compound & symmetry & system & method & remark & result \\
\hline
Zn0.375Cd0.625Se/GaSb interface (substrate: InP(001)) & - & - & ML-HSE06 + SOC & this method failed a lab check & VBO (Zn0.375Cd0.625Se relative to GaSb) -1.65 eV \\
amorphous SiO2/HfO2 with an oxide layer of 50% Ge and 50% Pm & - & - & ML-DFT (r2SCAN) & a learned potential made the glass; this method failed a lab check; the HfO2 is largely crystalline & threshold voltage shift -0.292 V \\
cubic BaZrO3 (100)/SnSe (010) (Cmcm) interface & - & - & ML-r2SCAN+rVV10 with HSE06 band edges & - & VBO (BaZrO3 relative to SnSe) -2.53 eV \\
NSc3Te3 (1 0 -2) surface & P21/c & from the bulk band edges & ML-hybrid DFT (HSE06) & - & ionization energy 5.16 eV \\
GeTe (germanium monotelluride) & Pnma & Ge diffusion via vacancies, ion charge: 2, path: the easiest & ML-r2SCAN+rVV10 on a learned potential's paths & - & E_mig 0.93 eV \\
AgCsS3Se & P21/c & - & ML-r2SCAN+rVV10 & - & shear modulus of elasticity 10.2 GPa \\
Sr2ZnSiS5 & P-4 & Rh on Zn's site, in the growth that favours it most & ML-r2SCAN with HSE06 band edges & further charges may be stable & defect formation enthalpy with the Fermi energy at midgap 0.94 eV \\
Ba0.5Ca0.5SnO3/Ba0.5Pb0.5HfO3 interface (substrate: SrTiO3(001)) & - & - & an ML model of a dielectric-dependent hybrid + SOC & this method failed a lab check & VBO (Ba0.5Ca0.5SnO3 relative to Ba0.5Pb0.5HfO3) -1.34 eV \\
monolayer ZrSe2 on Ti2CCl2 & - & - & ML-r2SCAN+rVV10 with HSE06 band edges & this method failed a lab check & Schottky barrier Φn 0.23 eV \\
cubic La2O3 (110) on orthorhombic Sr2SnS4 (010) & - & - & ML-r2SCAN+rVV10 & this method failed a lab check & work of separation 0.99 J m⁻² \\
S4SiV2 & Imma & - & ML-r2SCAN+U & - & shear modulus of elasticity 53 GPa \\
CdTe/MgS0.125Te0.875 on CdTe(001) & - & - & ML-HSE06 + SOC & this method failed a lab check & VBO (CdTe relative to MgS0.125Te0.875) 0.61 eV \\
ordered inverse spinel magnesium gallate & P4122 & at 300 K & ML-r2SCAN+U & - & isotopically pure lattice thermal conductivity 28.6 W m-1 K-1 \\
glassy GeAsTe (atomic ratio Ge:As:Te = 43:41:16) & - & - & ML-r2SCAN+rVV10 & a learned potential made the glass & energy of formation from the elements 0.11 eV atom⁻¹ \\
amorphous La72Al18Hf10 oxide & - & - & ML-r2SCAN with HSE06's shift & a learned potential made the glass; this method failed a lab check & predicted Tauc-plot optical bandgap 5.23 eV \\
ZnO & P63mc & Cr on Zn's site & ML-hybrid DFT (HSE06) & further charges may be stable & trap level Et − Ev (+/0) 2.18 eV \\
amorphous Dy55Si34Ta11 oxynitride with 14% N & - & - & an ML model of a learned potential & - & mass per unit volume 5.39 g/cc \\
calcium tin nitride Ca4SnN4 & P-1 & (-1 1 3) surface plane, from the bulk band edges & ML-hybrid DFT (HSE06) & - & ionization energy 3.75 eV \\
PbZrO3/BaSn0.5Ti0.5O3 interface (substrate: NaTa0.25Nb0.75O3(001)) & - & - & an ML model of a dielectric-dependent hybrid + SOC & this method failed a lab check & CBO (BaSn0.5Ti0.5O3 relative to PbZrO3) 0.73 eV \\
In0.625Al0.375As/Al0.875Ga0.125As0.4375Sb0.5625 interface (substrate: InP(001)) & - & - & ML-HSE06 + SOC & this method failed a lab check & CBO (Al0.875Ga0.125As0.4375Sb0.5625 relative to In0.625Al0.375As) 0.62 eV \\
rhombohedral La4Ti3O12 (0001)/rhombohedral KLuS2 (10-14) interface & - & - & ML-r2SCAN+rVV10 with HSE06 band edges & - & VBO (La4Ti3O12 relative to KLuS2) -2.15 eV \\
zirconium iron hydride Zr2Fe17H3 & R-3m & - & ML-DFT (r2SCAN) & - & formation energy per atom -0.05 eV atom⁻¹ \\
LaIrZn intermetallic & Pm & - & ML-DFT (r2SCAN) & - & bulk modulus B0 93 GPa \\
Br3Se4Te2Y & Cmce & - & ML-r2SCAN and r2SCAN+rVV10 & - & static εr 18.3 \\